# Estimates from a network trained on simulations (not simulated directly)

## ScGa3 on AlGaSb2(001)
ML-r2SCAN with HSE06 band edges results
remark: this method failed a lab check
Schottky barrier height for electrons: 0.31 eV

## GaSb(001) contacted by YB$_2$
ML-r2SCAN with HSE06 band edges results
remark: this method failed a lab check
Schottky barrier height for electrons: 0.28 eV

## RhAs on Si(110)
ML-r2SCAN with HSE06 band edges results
remark: this method failed a lab check
Schottky barrier height for electrons: 0.60 eV

## GaN(0001) contacted by ZrB$_{12}$
ML-r2SCAN with HSE06 band edges results
remark: this method failed a lab check
Schottky barrier height for electrons: 1.39 eV

## Ge(001) contacted by MgB$_2$
ML-r2SCAN with HSE06 band edges results
remark: this method failed a lab check
Schottky barrier height for electrons: 0.43 eV

## AlN(0001) contacted by TaC
ML-r2SCAN with HSE06 band edges results
remark: this method failed a lab check
Schottky barrier height for electrons: 1.99 eV

## Ti2N on H-terminated diamond(001)
ML-r2SCAN with HSE06 band edges results
remark: this method failed a lab check
Schottky barrier height for electrons: 4.73 eV

## β-Ga$_2$O$_3$($\bar{2}$01) contacted by Au$_5$Sn
ML-r2SCAN with HSE06 band edges results
remark: this method failed a lab check
Schottky barrier height for electrons: 0.76 eV

## Ge(001) contacted by W$_2$B
ML-r2SCAN with HSE06 band edges results
remark: this method failed a lab check
Schottky barrier height for electrons: 0.56 eV

## CaBi2 on SiGe(001)
ML-r2SCAN with HSE06 band edges results
remark: this method failed a lab check
Schottky barrier height for electrons: 0.50 eV

## In$_2$AsP(001) contacted by MoP
ML-r2SCAN with HSE06 band edges results
remark: this method failed a lab check
Schottky barrier height for electrons: 0.00 eV

## LaS on c-BN(001)
ML-r2SCAN with HSE06 band edges results
remark: this method failed a lab check
Schottky barrier height for electrons: 3.05 eV